Rough figures, taken from calculations and perturbed at random.

The predicted electron barrier from the first layer into the second for the YScO₃–LaGaO₃ heterointerface grown on SrTiO₃(001) (remark: this method failed a lab check: barrier for electrons), using approximate dielectric-dependent hybrid+SOC, is -1.22 eV.
The approximate HSE06+SOC value of the electron barrier from the first layer into the second for AlN/Al0.75Ga0.25N on Al0.8125Ga0.1875N(0001) is -0.50 eV.
Modelling the Na₀.₅K₀.₅TaO₃–CaHfO₃ heterointerface grown on SrTiO₃(001) (remark: this method failed a lab check: barrier for electrons) with approximate dielectric-dependent hybrid+SOC, one finds that the electron barrier from the first layer into the second is 2.68 eV.
Approximate HSE06+SOC | the In₀.₂₅Al₀.₄₃₇₅Ga₀.₃₁₂₅N–Al₀.₇₅In₀.₂₅N heterointerface grown on GaN(0001) | electron barrier from the first layer into the second | about 0.03 eV
In approximate HSE06+SOC, the electron barrier from the first layer into the second associated with the Ga₀.₄₃₇₅In₀.₅₆₂₅As–Ga₀.₁₂₅In₀.₈₇₅As heterointerface grown on InP(001) is about -0.26 eV.
Estimated electron barrier from the first layer into the second for the Ga₀.₁₈₇₅In₀.₈₁₂₅Sb–InSb heterointerface grown on InSb(110) (remark: a layer has next to no gap) (approximate HSE06+SOC): about -0.1 eV.
According to approximate HSE06+SOC, the electron barrier from the first layer into the second for Hg0.4375Mg0.5625Se/AlAs0.25Sb0.75 on Hg0.4375Mg0.5625Se(110) (remark: this method failed a lab check: barrier for electrons) equals about 1.2 eV.
The approximate HSE06+SOC number for the electron barrier from the first layer into the second of the AlP₀.₀₆₂₅As₀.₉₃₇₅–Ge heterointerface grown on Ge(110) (remark: this method failed a lab check: barrier for electrons) is 0.0 eV.
The approximate HSE06+SOC value of the electron barrier from the first layer into the second for the GaSb–GaSb₀.₅₆₂₅As₀.₄₃₇₅ heterointerface grown on GaSb(110) is -0.79 eV.
Here the electron barrier from the first layer into the second for the AlSb₀.₁₂₅As₀.₈₇₅–In₀.₂₅Al₀.₀₆₂₅Ga₀.₆₈₇₅As heterointerface grown on GaAs(001) is given by approximate HSE06+SOC as -0.35 eV.
Method: approximate HSE06+SOC; property: electron barrier from the first layer into the second; structure: In0.8125Al0.125Ga0.0625Sb/In0.9375Al0.0625As0.3125Sb0.6875 on In0.75Ga0.25Sb(001) (remark: a layer has next to no gap); value: -0.2 eV.
